Wherever a method is named below, the value is a machine-learned estimate of what it would give, not a calculation or measurement. Some random noise has been added.

As for Pt at an interstitial site paired with one Cl atom in an interstitial position at nearest-neighbour distance in AlN, the neutral complex binding energy with ML-HSE06 comes out at about 3.93 eV.
The short answer is that the ML-r2SCAN interface segregation energy (referenced to the dopant inside the semiconductor, negative if the best interface site attracts it) for interstitial N at the plane of contact between Ni2Si (Co2Si type) and SiGe(001) (remark: an idealized interface) is about -2.0 eV.
In the ML-r2SCAN+rVV10 description of a film of Cu(111) on NiGe(111) (MnP structure) with 0.47 ML of Cl at the interface (remark: this method has passed no lab check, and failed one on pairs that react), the relaxed separation energy per unit area is about 0.7 J/m².
System: the V3Pt (relaxed from COD 1538794)/Ge(111) heterointerface hosting the Te-on-Ge substitution (remark: an idealized interface); functional: ML-r2SCAN; segregation energy per dopant atom: -1.9 eV.
ML-HSE06 predicts the neutral binding energy (referenced to the two isolated neutral defects, positive if pairing is favoured) for the first-neighbour pair formed by one Li atom in an interstitial position and the Ti interstitial in germanium to be 0.7 eV.
We consider the Sr(001)/Ti-ended aluminium diboride-type TiB2(0001) interface with 9.0 atoms of Cr per square nanometre (remark: this method has passed no lab check, and failed one on pairs that react), for which the ML-r2SCAN+rVV10 work of separation is 1.6 J/m².
